Y₄RhZn₃ (P4/mmm) was studied in ML-r²SCAN, where its average sound velocity equals 2.70 km/s. Within ML-r²SCAN+U, CuPt2AuO6 (Cmmm) is found to have an average sound velocity of 2.46 km/s. Within ML-r²SCAN, SrTl₂O₄ (Cmcm) is found to have an average sound velocity of 2.50 km/s. Within ML-r²SCAN, In₂Be₃ (Fdd2) is found to have an average sound velocity of 2.97 km/s.